# Predictions of a model fitted to DFT for real and hypothetical materials

compound & space group & theory & valence-band hole effective mass [m₀] \\
\hline
H14C10IN8ClO3 & C2 & ML-r2SCAN+rVV10 & 8.9 \\
ZnH16C37Br6O9 & Amm2 & ML-r2SCAN+rVV10 & 2.36 \\